Approximate values: calculated results with some random noise added.

Within approximate r²SCAN+rVV10 with HSE06 band edges, the valence band offset E_v(MoSeS) − E_v(Mo0.75W0.25Te2) for a vertical Mo0.75W0.25Te2/MoSeS heterostructure of monolayers (remark: this method failed a lab check: barrier for holes) comes to -1.0 eV.
The valence band offset E_v(CaFI) − E_v(MgI2) for a vertical MgI2/CaFI heterostructure of monolayers (remark: this method failed a lab check: barrier for holes), according to approximate r²SCAN+rVV10 with HSE06 band edges, is -0.6 eV.
The valence band offset E_v(WSi2N4) − E_v(PtSTe) obtained with approximate r²SCAN+rVV10 with HSE06 band edges for a vertical PtSTe/WSi2N4 heterostructure of monolayers (remark: this method failed a lab check: barrier for holes) is about -0.76 eV.
The valence band offset E_v(MoTeSe) − E_v(ZrSeS) for ZrSeS on MoTeSe (remark: this method failed a lab check: barrier for holes), according to approximate r²SCAN+rVV10 with HSE06 band edges, is -0.05 eV.
